Calculated results with some random noise added

approximate HSE predicts that diffusion of interstitial iron in ordered zincblende SiGe (neutral, unpaired electrons: 2) (remark: The search reached its limit of time before it had tried every likely hop, so a lower path is likelier than usual) has a migration barrier (in all three dimensions) of 0.79 eV.

approximate r²SCAN gives diffusion of interstitial silver in zincblende BAs (+1 charge state) a migration barrier (in all three dimensions) of 1.17 eV.